Estimates, from a fitted model

Columns: ML-estimated energy gap [eV]; ML-estimated temperature of fusion [K]; ML-estimated high-frequency relative permittivity; ML-estimated heat conductivity [W m⁻¹ K⁻¹]; ML-estimated Debye temperature [K]
Ce4Ga5S13 = 2.00 1518 5.8 1.26 288
BaCuSe0.9S0.1F = 2.95 1380 5.1 1.29 258
Dy4Ti(SO)4 = 0.96 1901 6.1 1.73 330
Na0.53K0.47Ag2PS4 = 2.87 965 5.3 0.413 228
Mo0.98Cr0.02O3 = 2.88 1028 5.6 5.5 406
La8Ta7Se22 = 0.35 1804 12.0 0.99 211
FeK2.7H0.3C6N6 = 4.46 622 2.56 1.88 261
ZnFeBrO2 = 2.22 1242 4.22 3.91 266
CdO0.68F0.32 = 2.78 1398 4.44 3.85 297
Al2Sn2Se5 = 1.81 1026 8.4 0.93 201
NaSc2BiO5 = 3.44 1750 4.49 2.08 426
calcium thiosilicate (space group P2_1/m) = 3.80 1565 4.43 2.45 341
Ba2SiTe4 = 1.75 1318 6.5 0.69 143
ErSiTe3 = 1.12 1305 8.8 1.30 168
PPd6ClO5 = 1.41 1224 6.7 2.86 261
Li4InSbO6 (space group C2/c) = 4.47 1596 3.37 2.90 516
tribarium diphosphide = 1.09 1586 8.8 0.98 193
KAu(BrO3)4 (space group P1) = 2.88 499 3.58 1.27 201
In0.92Al0.08Ag1.75Sb5.75Se11 = 0.97 810 14.2 0.54 170
YSc2GdO6 = 5.74 2395 4.29 2.42 543
Ca3Bi2TeO9 = 2.86 1603 4.52 1.23 370
La3MnGa0.03Al0.97S7 = 2.37 1697 6.1 1.29 284
GdSbO4 = 4.31 2047 3.96 5.7 407
Se0.95Te0.05S2 = 2.17 425 5.9 1.56 160